Co$_{2}$GeSi$_{2}$ (P-3m1), neutral Si-site vacancy (VSi), at the Si-rich extreme
functional: ML-DFT (r2SCAN)
formation energy: 1.02 eV

Y$_{0.58}$Ta$_{0.42}$O$_{1.26}$N$_{0.44}$ glass
functional: ML-r²SCAN+rVV10
remark: a learned potential made the glass
formation energy: -3.04 eV atom⁻¹

amorphous In63Zn29Ga8 oxide
functional: ML-DFT (r2SCAN)
remark: a learned potential made the glass
DC dielectric constant: 15.1

AlCdO$_{4}$Sc (R3m)
functional: ML-DD-r²SCANH
predicted band gap E$_{g}$: 5.04 eV

Co4Ga (P-1), (001) surface
functional: ML-DFT (r2SCAN)
WF: 4.57 eV

Ca$_{5}$N$_{6}$Ti$_{2}$ (P-1), neutral Ti-site vacancy (VTi), at the Ti-rich extreme
functional: ML-DFT (r2SCAN)
formation energy: 8.27 eV

Ga$_{30}$Se$_{51}$S$_{19}$ glass (at.%)
functional: ML-r²SCAN+rVV10
remark: a learned potential made the glass
material density: 4.18 g/cm^3

Y2O3 (C2/m), (20-1) surface
functional: ML-RPBE
energy of sulfur adsorption with the revised Perdew–Burke–Ernzerhof (RPBE) functional: 0.70 eV

Cd$_{2}$Na$_{14}$O$_{9}$ (P-3), F substitutional on O (FO), at the chemical potential limit most favorable to the defect
functional: ML-r²SCAN with HSE06 band edges
remark: further charges may be stable
E$_{form}$ (E$_{F}$ at midgap): -0.21 eV

Al$_{2}$O$_{3}$–Sc$_{2}$O$_{3}$–TiO$_{2}$ glass (50.4 mol% Al$_{2}$O$_{3}$, 20.5 mol% Sc$_{2}$O$_{3}$, 29.1 mol% TiO$_{2}$)
functional: ML-DFT (r2SCAN)
remark: a learned potential made the glass
formation energy: -3.23 eV atom⁻¹

copper (111)/titanium carbide (001) interface
functional: ML-r²SCAN+rVV10
remark: this method failed a lab check
work of separation (WoS): 2.54 J m⁻²

Bi$_{2}$InLa$_{5}$S$_{12}$ (C2/c)
functional: an ML model of an optimally tuned hybrid with spin-orbit coupling
predicted band gap E$_{g}$: 2.30 eV

Al$_{3}$Ba$_{2}$Ge$_{9}$La$_{3}$ (P4/m)
functional: ML-DFT (r2SCAN)
predicted band gap E$_{g}$: 0.00 eV

yttrium monoselenide contact on 4H-SiC (0001)
functional: ML-DFT (r2SCAN)
γ$_{int}$: 1.56 J m⁻²

sodium (110)/dititanium nitride (110) interface
functional: ML-r²SCAN+rVV10
remark: this method failed a lab check
work of separation (WoS): 1.21 J m⁻²

HoKTe$_{2}$ (R-3m)
functional: ML-DFT (r2SCAN)
Tr(κ$_{L}$)/3 of the isotopically pure material at room temperature (BTE, r2SCAN functional): 2.85 W/(m K)

a-SiO$_{2}$/(V,Sn)O$_{x}$/a-HfO$_{2}$ (V:Sn = 50:50 in the interlayer)
functional: ML-DFT (r2SCAN)
remark: a learned potential made the glass; this method failed a lab check; the HfO2 is largely crystalline
threshold voltage shift: -0.136 V

Al$_{3}$Ge$_{12}$Ni$_{27}$Sr$_{4}$ (Pbam)
functional: ML-hybrid DFT (HSE06)
predicted band gap E$_{g}$: 0.00 eV

Cu$_{14}$Rh$_{2}$Se$_{16}$Zr$_{3}$ (Cm)
functional: ML-G0W0 with spin-orbit coupling
predicted band gap E$_{g}$: 0.69 eV

amorphous Sb31Se69
functional: ML-r²SCAN+rVV10
remark: a learned potential made the glass
Young modulus: 19.2 GPa

NaTeTl (Pnma), Tl-site vacancy (VTl)
functional: ML-r²SCAN+rVV10 with HSE06 band edges
remark: further charges may be stable
charge-state transition level (0/-1) referenced to the VBM: 0.04 eV

BiI$_{3}$ (R-3), O substitutional on I (OI)
functional: ML-r²SCAN+rVV10 with HSE06 band edges
remark: further charges may be stable
charge-state transition level (0/-1) referenced to the VBM: 0.78 eV

PdH on InGaP2(001)
functional: ML-DFT (r2SCAN)
γ$_{int}$: -0.12 J m⁻²

Fm-3m niobium carbide (100)/I4/mmm Ba$_{3}$In$_{2}$O$_{6}$ (001)
functional: ML-r²SCAN+rVV10
remark: this method failed a lab check
work of interfacial separation: 1.12 J m⁻²